Output of a DFT surrogate for materials that may not exist.

crystal; functional; remark; electron barrier from the first layer into the second [eV]
Sn0.09375Si0.90625–Sn0.0625Si0.9375 heterointerface, (001) orientation, at the in-plane lattice constant of Si0.5Ge0.5; ML-HSE06 + spin-orbit coupling; this method failed a lab check; -0.07